Estimates only: a machine-learned model predicted what each named method would give, and no value below is a calculation or measurement. Some random noise has been added.

The estimated HSE06 binding energy (positive if they attract) (between neutral defects) for a defect pair of sulfur at the antimony position and an antimony vacancy (SSb–VSb) in GaSb is 1.6 eV.
Estimated pairing energy (positive means attraction) for neutral pair from neutral constituents for interstitial Pd next to interstitial Zn in α-quartz SiO2 (P3221) (estimated HSE06): about 2.2 eV.
For an O-for-As substitution complexed with a S-for-As substitution in B3 AlAs, we find the estimated HSE06 pairing energy (positive = bound) for neutral pair from neutral constituents to be 0.3 eV.
Based on estimated HSE06, the binding energy (positive if they attract) (between neutral defects) for the vacancy–Cu complex (V_Zr–Cu_Zr) in monoclinic ZrO2 is estimated at about 0.46 eV.
Density functional theory with estimated HSE06 puts the E$_{bind}$ (neutral pair from neutral constituents, isolated defects minus complex) for an O interstitial next to a vanadium interstitial in zincblende zinc sulfide (F$\bar{4}$3m, cubic) at about 4.10 eV.
The predicted association energy for neutral defects (> 0 is attractive) for Be_Si–Ti_Hf in hafnon (hafnium silicate), using estimated HSE06, is about 0.9 eV.
